ML estimates for materials that may not exist (not simulated directly)

Calculations on Li6V2TeMo2O13 [Fd-3m] with ML-r2SCAN+rVV10 yield a mean lattice thermal conductivity with one isotope of each element at 300 K by the Boltzmann equation in r2SCAN of 2.34 W/(m K).